Machine-learning estimates, not calculations

At the surrogate r2SCAN+rVV10 level, P4/mmm Sr2Nb5O9(001) on Fdd2 Sr3P4(110) (remark: this method failed a lab check: work of separation) shows a work of separation W_sep of 1.1 J m-2.

At the surrogate r2SCAN+rVV10 level, hexagonal NbSi2(10-11)/cubic V3Si(100) shows a work of separation W_sep of 4.3 J m-2.

At the surrogate r2SCAN+rVV10 level, hexagonal TaGe2(10-10)/tetragonal Ga2AsP(100) [zincblende (110)] (remark: this method failed a lab check: work of separation) shows a work of separation W_sep of 1.6 J m-2.

According to surrogate r2SCAN+rVV10, tetragonal CaHCl(001)/cubic AlP(110) has a work of separation W_sep of 0.3 J m-2.

At the surrogate r2SCAN+rVV10 level, Fd-3m Ag2MoO4(111) on R-3m AgScO2(0001) shows a work of separation W_sep of 1.1 J m-2.

At the surrogate r2SCAN+rVV10 level, Fm-3m Rh(100) on F-43m AlP(110) (remark: this method failed a lab check: work of separation) shows a work of separation W_sep of 3.7 J m-2.

At the surrogate r2SCAN+rVV10 level, hexagonal MoP(10-10)/tetragonal Mo5Si3(100) shows a work of separation W_sep of 3.5 J m-2.

At the surrogate r2SCAN+rVV10 level, tetragonal MgF2(100)/SiC(100) (F-43m) shows a work of separation W_sep of 0.8 J m-2.

At the surrogate r2SCAN+rVV10 level, cubic ZnSe(110)/cubic PbTe(110) shows a work of separation W_sep of 0.4 J m-2.

At the surrogate r2SCAN+rVV10 level, P4132 Ta3Al2C(100) on Fm-3m BaTe(100) (remark: this method failed a lab check: work of separation) shows a work of separation W_sep of 1.6 J m-2.

According to surrogate r2SCAN+rVV10, cubic Ni3Si(100)/hexagonal ThNi2(0001) has a work of separation W_sep of 4.5 J m-2.

According to surrogate r2SCAN+rVV10, R-3c Ga2O3(10-11) on Pnma Sr2Ge(100) has a work of separation W_sep of 2.2 J m-2.

At the surrogate r2SCAN+rVV10 level, Au(111) on Mg-ended MgB2(0001) (aluminium diboride structure) (remark: this method has passed no lab check, and failed one on pairs that react) shows a work of separation W_sep of 3 J m-2.

According to surrogate r2SCAN+rVV10, cubic HoTl(110)/tetragonal SnO(001) (remark: this method failed a lab check: work of separation) has a work of separation W_sep of 0.9 J m-2.

According to surrogate r2SCAN+rVV10, orthorhombic CdP2(100)/orthorhombic BeAl2O4(101) has a work of separation W_sep of 1 J m-2.

According to surrogate r2SCAN+rVV10, hexagonal NbN(10-10)/cubic Li2S(110) (remark: this method failed a lab check: work of separation) has a work of separation W_sep of 0.7 J m-2.

At the surrogate r2SCAN+rVV10 level, Pm-3m PdCu3(111) on P63/mmc Hf3Al3C5(0001) shows a work of separation W_sep of 3.5 J m-2.

At the surrogate r2SCAN+rVV10 level, tetragonal Ta2B(101)/cubic AuZn(110) shows a work of separation W_sep of 3.4 J m-2.

According to surrogate r2SCAN+rVV10, cubic Nb3Al2C(100)/tetragonal AgYTe2(100) (remark: this method failed a lab check: work of separation) has a work of separation W_sep of 1.8 J m-2.

According to surrogate r2SCAN+rVV10, tetragonal Ni3P(110)/tetragonal Zr2Ni(101) has a work of separation W_sep of 3.7 J m-2.

According to surrogate r2SCAN+rVV10, hexagonal Pt2B(0001)/cubic ZrW2(110) has a work of separation W_sep of 5.2 J m-2.

According to surrogate r2SCAN+rVV10, tetragonal HfSiS(001)/tetragonal RuIn3(101) (remark: this method failed a lab check: work of separation) has a work of separation W_sep of 0.8 J m-2.

At the surrogate r2SCAN+rVV10 level, tetragonal NbPd3(101)/orthorhombic BeAl2O4(010) (remark: this method failed a lab check: work of separation) shows a work of separation W_sep of 2.2 J m-2.

According to surrogate r2SCAN+rVV10, monoclinic Ni3Sn4(20-1)/rhombohedral NaHoS2(0001) (remark: this method failed a lab check: work of separation) has a work of separation W_sep of 0.7 J m-2.